Surrogate-model predictions for known or invented materials (not first-principles results):

[ML-r²SCAN] non-crystalline Cu–Al (72 at.% Cu and 28 at.% Al) (remark: a learned potential made the glass): formation energy relative to the pure elements = -0.12 eV per atom
[ML-r2SCAN+rVV10] SnZnInGaOx glass (Sn:Zn:In:Ga = 42:31:16:11) (remark: a learned potential made the glass): formation energy relative to the pure elements = -1.74 eV per atom
[ML-r2SCAN+rVV10] zirconium titanium germanium oxide glass (Zr0.39Ti0.39Ge0.22O2) (remark: a learned potential made the glass): formation energy relative to the pure elements = -3.09 eV per atom
[ML-r2SCAN+rVV10] amorphous Mg12Te88 (remark: a learned potential made the glass): formation energy relative to the pure elements = -0.05 eV per atom
[ML-r2SCAN+rVV10] TaTiGeZrOx glass (Ta:Ti:Ge:Zr = 36:33:21:10) (remark: a learned potential made the glass): formation energy relative to the pure elements = -2.90 eV per atom
[ML-r²SCAN] non-crystalline Co–Si (89 at.% Co and 11 at.% Si) (remark: a learned potential made the glass): formation energy relative to the pure elements = 0.02 eV per atom
[ML-r2SCAN+rVV10] amorphous Hf63N37 oxide (remark: a learned potential made the glass): formation energy relative to the pure elements = -3.00 eV per atom
[ML-r²SCAN] non-crystalline Ni–Ta (77 at.% Ni and 23 at.% Ta) (remark: a learned potential made the glass): formation energy relative to the pure elements = -0.13 eV per atom
[ML-r2SCAN+rVV10] ZnHfGaOx glass (Zn:Hf:Ga = 70:21:9) (remark: a learned potential made the glass): formation energy relative to the pure elements = -2.17 eV per atom
[ML-r2SCAN+rVV10] amorphous Zn81Ga19 oxide (remark: a learned potential made the glass): formation energy relative to the pure elements = -1.64 eV per atom
[ML-r²SCAN] non-crystalline Fe–Co–B–P (40 at.% Fe, 38 at.% Co, 10 at.% B and 12 at.% P) (remark: a learned potential made the glass): formation energy relative to the pure elements = -0.07 eV per atom
[ML-r2SCAN+rVV10] Si-Ta-B-O-N glass (cation ratio Si:Ta:B = 75:13:12, N/(N+O) = 0.09) (remark: a learned potential made the glass): formation energy relative to the pure elements = -2.71 eV per atom